Within ML-r2SCAN, a CoSn₂/SiGe(110) Schottky junction is found to have an energy per unit interface area of 0.69 J/m2.